# Values estimated by a neural network for real and hypothetical materials

formula & space group & case & method & remark & transition level above valence band (+1/0) [eV] \\
\hline
SnMgF$_{4}$ & C2/c, monoclinic & $\mathrm{S_{F}}$ center & ML-DD-RSH-CAM & further charges may be stable & 2.20 \\